Estimates, from a fitted model

# ML-estimated formation enthalpy [eV/atom]; ML-estimated polycrystalline bulk modulus [GPa]; ML-estimated thermal conductivity [W/m·K]
Pb₃S₂I₂ | -0.57 24 0.469
Hg₃In₅ | -0.06 43 37.0
CoCd | 0.12 100 24.3
FeGa₂Se₁₁Si₂Sm₂ | -1.1 50 0.92
Si₂P₂O | -1.0 46 11.2
ZnBaC₂O₆ | -2.1 68 1.95
NOs | 0.18 360 74
DyOF | -4.2 140 5.1
Pd₀.₈₅Pt₀.₁₅Br₂ | -0.43 17 1.77
SiAg₂Te₃ | -0.13 39 0.408
CaKSb (space group Pnma) | -0.9 25 2.03
CuGaAl₂ | -0.14 90 73
In₂Gd | -0.58 60 12.9
Y3La3Cu2N4O21 | -2.2 80 1.91
WHgRb₆Br₆Cl₆ | -1.6 13 0.343
Ge7Ni3 | -0.19 120 34.4